Provenance: each value below was estimated by a machine-learned model emulating the named method, and none was calculated or measured. Some random noise has been added.

With the estimated DFT-HSE06 functional, the binding energy (neutral defects, energy cost of separating the pair) for a vacancy of O next to interstitial Ru in wurtzite BeO (P63mc) works out to 3.7 eV.
When the palladium–phosphorus complex (Pd_i–P_Si) in 3C-SiC (F-43m) is treated with estimated DFT-HSE06, the binding energy (positive if they attract) (between neutral defects) is 1.2 eV.
If you need the pairing energy for neutral pair from neutral constituents (positive means attraction) for Ni on B's site next to interstitial Cu in cubic BAs (F-43m), estimated DFT-HSE06 gives 1.04 eV.
In the estimated DFT-HSE06 description of Mg<sub>Ce</sub>–V<sub>O</sub> in ceria (CeO<sub>2</sub>) (Fm-3m), the binding energy (positive if they attract) (between neutral defects) is 2.9 eV.
For vanadium on the Mo sublattice in the first coordination shell of a single zinc adatom in 1L-MoS2, estimated DFT-HSE06 gives the pairing energy (isolated neutral defects minus neutral pair, positive if bound) as 2.2 eV.
In the case of Cu on Si's site next to Ni on Si's site in 4H-SiC (P63mc), the Eb (> 0 is attractive) for neutral defects from estimated DFT-HSE06 is 0.74 eV.
The estimated DFT-HSE06 data give the binding energy (positive if they attract) (between neutral defects) for a vacancy of O next to interstitial S in theta-Al2O3 (C2/m) as about 8.5 eV.
With exchange and correlation described by estimated DFT-HSE06, the binding energy (cost of moving the two defects far apart, all species neutral) for copper at a site normally held by Mo adjacent to one tantalum atom in place of a host Mo atom in 1L-MoSe2 is 0.7 eV.
Estimated binding energy of the complex for neutral pair from neutral constituents (energy released on pairing) for the Pt_i–Te_O center in anatase (titanium dioxide) (estimated DFT-HSE06): 0.80 eV.
In the estimated DFT-HSE06 description of the Ta-Co pair (Ta<sub>i</sub>–Co<sub>Ga</sub>) in zinc-blende GaAs, the binding energy E<sub>b</sub> (neutral defects, energy cost of separating the pair) is about 1.86 eV.
